# Properties predicted by machine learning for real and hypothetical materials

Ti3In (Pmmn) by ML-r2SCAN meta-GGA => width of hyperbolic range 0.000 eV
KSr2BeOF5 (I213) by ML-r2SCAN meta-GGA => highest longitudinal phonon frequency at gamma 884 cm-1